Estimates for ideal, clean interfaces

Within ML-r²SCAN+rVV10, P4/mmm TiAl(001) on P6/mmm CoSn(10-10) is found to have an interfacial work of separation of 3.84 J m-2. ZnO(112̄0) (P6₃mc) covered by LaTaO₄(011) (P2₁/c) was studied in ML-r²SCAN+rVV10, where its interfacial work of separation equals 0.87 J m-2. Within ML-r²SCAN+rVV10, La(110) (Fm3̄m) covered by Ru(0001) (P6₃/mmc) is found to have an interfacial work of separation of 3.3 J m-2. Within ML-r²SCAN+rVV10, R-3m Ba2NF(01-12) on F-43m ZnSe(111)A is found to have an interfacial work of separation of 0.57 J m-2. Ag(110) (Fm3̄m) covered by Ni₃Si(110) (Pm3̄m) was studied in ML-r²SCAN+rVV10, where its interfacial work of separation equals 3.12 J m-2. Na₂Se(111) (Fm3̄m) covered by Co₂B(110) (I4/mcm) was studied in ML-r²SCAN+rVV10 (remark: this method failed a lab check: work of separation), where its interfacial work of separation equals 0.89 J m-2. Within ML-r²SCAN+rVV10, BaSe₃(001) (P4̄2₁m) covered by WSi₂(001) (I4/mmm) (remark: this method failed a lab check: work of separation) is found to have an interfacial work of separation of 1.42 J m-2. ZnO(112̄0) (P6₃mc) covered by ZrSe₃(001) (P2₁/m) was studied in ML-r²SCAN+rVV10, where its interfacial work of separation equals 0.45 J m-2. Within ML-r²SCAN+rVV10, SrMg₂N₂(0001) (P3̄m1) covered by AgI(111)A (F4̄3m) is found to have an interfacial work of separation of 0.63 J m-2. Within ML-r²SCAN+rVV10, GeO₂(101̄1) (P3₁21) covered by SrTe(100) (Fm3̄m) is found to have an interfacial work of separation of 1.09 J m-2. Within ML-r²SCAN+rVV10, I41/amd YSi2(001) on P4/mmm PdHg(101) is found to have an interfacial work of separation of 2.22 J m-2. I4/mmm TiGa3(001) on P6/mmm TiB2(0001) was studied in ML-r²SCAN+rVV10, where its interfacial work of separation equals 4.83 J m-2. P42/mnm SnO2(101) on I-4 InPS4(100) was studied in ML-r²SCAN+rVV10, where its interfacial work of separation equals 0.67 J m-2. Sb₂Se₃(100) (Pnma) covered by CaHCl(001) (P4/nmm) was studied in ML-r²SCAN+rVV10, where its interfacial work of separation equals 0.24 J m-2. BeTe(111)B (F4̄3m) covered by HfTe₅(010) (Cmcm) was studied in ML-r²SCAN+rVV10 (remark: this method failed a lab check: work of separation), where its interfacial work of separation equals 0.16 J m-2. LaOS(201) (Cmce) covered by Co(110) (Fm3̄m) was studied in ML-r²SCAN+rVV10 (remark: this method failed a lab check: work of separation), where its interfacial work of separation equals 1.78 J m-2. Within ML-r²SCAN+rVV10, Li₂PdO₂(001) (Immm) covered by Ba₃V₂O₈(011̄2) (R3̄m) is found to have an interfacial work of separation of 0.84 J m-2. Within ML-r²SCAN+rVV10, Pt(110) (Fm3̄m) covered by ZrGe(001) (Pnma) is found to have an interfacial work of separation of 4.22 J m-2. PtIn₂(110) (Fm3̄m) covered by YPt₂(110) (Fd3̄m) was studied in ML-r²SCAN+rVV10, where its interfacial work of separation equals 2.44 J m-2. Pd(001) on Si-ended Ti3SiC2(0001) (312 MAX structure) was studied in ML-r²SCAN+rVV10 (remark: this method has passed no lab check, and failed one on pairs that react), where its interfacial work of separation equals 5.12 J m-2. the Mg(0001)/CoO-terminated delafossite-structured PtCoO₂(011̄1) interface was studied in ML-r²SCAN+rVV10 (remark: this method has passed no lab check, and failed one on pairs that react), where its interfacial work of separation equals 2.48 J m-2. I4/mmm Ca4Bi2O(001) on Fm-3m Tl2PtCl6(100) was studied in ML-r²SCAN+rVV10, where its interfacial work of separation equals 0.54 J m-2. InTe(111) (Fm3̄m) covered by Ti₂O(0001) (P3̄m1) was studied in ML-r²SCAN+rVV10, where its interfacial work of separation equals 2.51 J m-2. Within ML-r²SCAN+rVV10, the Ga(010)/orthorhombic perovskite-structured YAlO₃(010) interface (remark: this method failed a lab check: a work of adhesion's change between two substrates) is found to have an interfacial work of separation of 1.84 J m-2. Within ML-r²SCAN+rVV10, Fd-3m LaRh2(111) on Pm-3m ScPd3(111) is found to have an interfacial work of separation of 3.04 J m-2. Si₂CN₄(100) (Aea2) covered by BeS(100) (F4̄3m) was studied in ML-r²SCAN+rVV10, where its interfacial work of separation equals 1.63 J m-2. Within ML-r²SCAN+rVV10, TeO₂(110) (P4₁2₁2) covered by PdCoO₂(0001) (R3̄m) (remark: this method failed a lab check: work of separation) is found to have an interfacial work of separation of 2.02 J m-2. Rb₂HgO₂(001) (I4/mmm) covered by Ta(110) (Im3̄m) was studied in ML-r²SCAN+rVV10 (remark: this method failed a lab check: work of separation), where its interfacial work of separation equals 0.29 J m-2. LaBi(100) (Fm3̄m) covered by C(0001) (P6₃/mmc) was studied in ML-r²SCAN+rVV10, where its interfacial work of separation equals 0.25 J m-2. LiZnN(110) (F4̄3m) covered by TaB(010) (Cmcm) was studied in ML-r²SCAN+rVV10 (remark: this method failed a lab check: work of separation), where its interfacial work of separation equals 3.86 J m-2. RuSb₂(101) (Pnnm) covered by CaSO₄(010) (Cmcm) was studied in ML-r²SCAN+rVV10, where its interfacial work of separation equals 0.36 J m-2. ZnGa₂O₄(100) (Fd3̄m) covered by ZnGa₂Te₄(100) (I4̄) was studied in ML-r²SCAN+rVV10, where its interfacial work of separation equals 1.13 J m-2.